About these data: all values are estimated by a machine-learned model of the named method and are neither calculated nor measured. Some random noise has been added.

If you need the bulk-to-interface segregation energy for one Zn atom in place of a host Si atom located at the Si(001)/Gd boundary (remark: an idealized interface), surrogate r2SCAN gives about -1.7 eV.
In the case of one Mg atom in place of a host Si atom at the plane of contact between Ni3Sb and Si(111) (remark: an idealized interface), the dopant segregation energy (positive if the dopant prefers the semiconductor interior to every interface site) from surrogate r2SCAN is -2.89 eV.
Checked the surrogate r2SCAN segregation energy (dopant energy at the best interface site minus that inside the semiconductor) for a single S interstitial at an interface site in the CaSi (CrB type)/SiGe(001) stack (remark: an idealized interface) and got about -3.6 eV.
The entry for Mn5Ge3 (Mn5Si3 type) on SiGe(110) with a single Au interstitial at the interface (remark: an idealized interface) records the surrogate r2SCAN dopant segregation energy as -3.5 eV.
For a system consisting of a single Cl interstitial at the Si(001) face beneath a layer of Rh (remark: an idealized interface), the surrogate r2SCAN solute segregation energy (energy with the dopant at its preferred interface site less that with it in the semiconductor) is -2.5 eV.
For Rh on Si(111) with interstitial W at the interface (remark: an idealized interface), we find the surrogate r2SCAN segregation energy (final minus initial energy as the dopant leaves the semiconductor interior for the best interface site) to be -2.7 eV.
Going by surrogate r2SCAN, the dopant segregation energy (positive if the dopant prefers the semiconductor interior to every interface site) for Hf at an interstitial site placed at the Ti (hcp)-on-Si(001) interface (remark: an idealized interface) should be -3.4 eV.
Based on surrogate r2SCAN, the segregation energy (best interface site versus semiconductor bulk, negative values favour pile-up) for the Ti_i defect at the junction of Ru and Ge(001) (remark: an idealized interface) is estimated at -2.2 eV.
When the Cu_i defect at the Si(001) face beneath a layer of Ga (remark: an idealized interface) is treated with surrogate r2SCAN, the segregation energy per dopant atom is about -1.37 eV.
For a system consisting of an interface between amorphous ZrO1.71N0.19 and SiGe3(001) containing the Mo_i defect (remark: an idealized interface; a learned potential made the glass), the surrogate r2SCAN segregation energy (final minus initial energy as the dopant leaves the semiconductor interior for the best interface site) is -1.3 eV.
We report the surrogate r2SCAN segregation energy for one N atom in an interstitial position sitting between the Sc3Si5 (AlB2 type with ordered vacancies) film and the SiGe(110) surface (remark: an idealized interface) as about -3.3 eV.
The predicted interface segregation energy for one Sn atom in place of a host Si atom at an interface site in the Au (fcc)/Si(111) stack (remark: an idealized interface), using surrogate r2SCAN, is -0.45 eV.
